Machine-learning estimates, not calculations

LiPd (0001)/CoAl<sub>2</sub>O<sub>4</sub> (100) stack
functional: estimated r2SCAN+rVV10
remark: this method failed a lab check: work of separation
work of separation W<sub>sep</sub>: 2.88 J/m²

Pd<sub>4</sub>Se (001)/HoS (100) stack
functional: estimated r2SCAN+rVV10
work of separation W<sub>sep</sub>: 2.74 J/m²

BeS (110)/KI (110) stack
functional: estimated r2SCAN+rVV10
work of separation W<sub>sep</sub>: 0.43 J/m²

RhSi (110)/KH (100) stack
functional: estimated r2SCAN+rVV10
remark: this method failed a lab check: work of separation
work of separation W<sub>sep</sub>: 0.8 J/m²